Crystal  Space group  Case  Functional  Remark  Result
ordered In<sub>0.5</sub>Ga<sub>0.5</sub>IrS<sub>3</sub>  P2<sub>1</sub>/m  substitutional Fe on the Ga site  ML-r2SCAN with HSE06 band edges  further charges may be stable  acceptor ionization energy (0/−) 1.0 eV
Pnma Pt3Ge2(001) on Pca21 HfO2(100)  -  -  ML-r2SCAN+rVV10  this method failed a lab check  work of separation W<sub>sep</sub> 0.9 J m-2
NiAl on amorphous SiO2  -  -  ML-r2SCAN meta-GGA  a learned potential made the glass; this method failed a lab check  metal gate effective work function 4.1 eV
Si (silicon)  Fd-3m  substitutional P atom  ML-HSE06 hybrid DFT  further charges may be stable  acceptor ionization energy (0/−) 1.5 eV